# Learned estimates of DFT results for possibly hypothetical materials (not first-principles results)

compound, space group, method, result
Hf3Mn2Au, "P4/mmm, tetragonal", ML-DFT-r2SCAN, density of states at the Fermi energy 0.8 per eV per atom
Ba3Zr3Mn5Al9Au6, "P3, trigonal", ML-DFT-r2SCAN, lowest plasmon energy ħω_pl 13 eV